Output of a DFT surrogate for materials that may not exist (not first-principles results)

According to ML-DFT-r2SCAN, crystalline V3Hf/a-ZrO2, with 4.5 O/nm² at the interface (remark: a learned potential made the glass; this method failed a lab check) has an effective gate work function φm,eff of 3.54 eV.
According to ML-DFT-r2SCAN, ZrGa/InGaP2(001) has an interfacial energy γ of -0.36 J/m².